Machine-learning estimates, not calculations

Formula  Space group  System  Method  Result
theta-alumina  -  S_O–Si_Al pair  ML-HSE  binding energy (positive if they attract) (Fermi level at the valence band's top) -1.4 eV
β-gallium oxide  -  Ta_Ga–Gaᵢ pair  ML-predicted HSE  binding energy (positive if they attract) (Ta_Ga(0) + Ga_i(+1) → Ta_Ga–Ga_i(+1)) 0.69 eV
α-quartz SiO2  P3221  Ca on Si's site next to interstitial Na  surrogate HSE  binding energy (positive if they attract) (Ca_Si(+1) + Na_i(+1) → Ca_Si–Na_i(+2)) 0.18 eV
4H-SiC  P63mc  Ag on Si's site next to interstitial F  ML-HSE  binding energy (positive if they attract) (Ag_Si(-1) + F_i(-1) → Ag_Si–F_i(-2)) 0.64 eV
monoclinic HfO2  P21/c  vacancy of O next to interstitial K  estimated HSE  binding energy (positive if they attract) (between neutral defects) 1.4 eV
wurtzite zinc oxide  P6₃mc  Ag_Zn–Cuᵢ pair  estimated HSE  binding energy (positive if they attract) (Fermi level at the conduction band's bottom) 0.96 eV